Output of a DFT surrogate for real and hypothetical materials (not simulated directly).

ML-r²SCAN+rVV10 run on orthorhombic TiSi(001) grown on cubic ErAs(100) finished: ΔΦ (TiSi relative to ErAs) = -0.07 eV